# Estimates from a network trained on simulations (not first-principles results)

When Fe₃Si/AlGaN₂(0001) is calculated with ML-r2SCAN with HSE06 band edges (remark: this method failed a lab check), the Schottky barrier to the conduction band is 1.85 eV.
We ran ML-r2SCAN with HSE06 band edges on Cu₂As/ZnO(0001̄) (remark: this method failed a lab check) and found that its Schottky barrier to the conduction band is 0.64 eV.
When WIr₃/4H-SiC(0001) is calculated with ML-r2SCAN with HSE06 band edges (remark: this method failed a lab check), the Schottky barrier to the conduction band is 2.01 eV.
When ZrRu/β-Ga₂O₃(010) is calculated with ML-r2SCAN with HSE06 band edges (remark: this method failed a lab check), the Schottky barrier to the conduction band is 0.09 eV.
When Zr₂Si/Ga₂AsP(110) is calculated with ML-r2SCAN with HSE06 band edges (remark: this method failed a lab check), the Schottky barrier to the conduction band is 0.92 eV.
When TiRu on AlGaAs2(001) is calculated with ML-r2SCAN with HSE06 band edges (remark: this method failed a lab check), the Schottky barrier to the conduction band is 0.87 eV.
When TaB₂/Ge(110) is calculated with ML-r2SCAN with HSE06 band edges (remark: this method failed a lab check), the Schottky barrier to the conduction band is 0.47 eV.
We ran ML-r2SCAN with HSE06 band edges on TaMoN/ZnS(001) (remark: this method failed a lab check) and found that its Schottky barrier to the conduction band is 1.13 eV.
When HfNi2Si2 on diamond(001) is calculated with ML-r2SCAN with HSE06 band edges (remark: this method failed a lab check), the Schottky barrier to the conduction band is 4.32 eV.
We ran ML-r2SCAN with HSE06 band edges on PdAs₂/F-terminated diamond(111) (remark: this method failed a lab check) and found that its Schottky barrier to the conduction band is 1.23 eV.
When Sc₃In/GaAs(110) is calculated with ML-r2SCAN with HSE06 band edges (remark: this method failed a lab check), the Schottky barrier to the conduction band is 0.41 eV.
When TaC on β-Ga2O3(100) is calculated with ML-r2SCAN with HSE06 band edges (remark: this method failed a lab check), the Schottky barrier to the conduction band is 0.04 eV.